Properties predicted by machine learning for materials that may not exist (not simulated directly):

Calculations on glassy germanium-silicon-tellurium (28 at.% Ge, 40 at.% Si and 32 at.% Te) with ML-r2SCAN+rVV10 (remark: a learned potential made the glass) yield a Young's modulus of 50 GPa. With ML-r2SCAN+rVV10, we obtain for amorphous Hf50Si32Zr18 oxynitride with 33% N (remark: a learned potential made the glass) a Young's modulus of 142 GPa.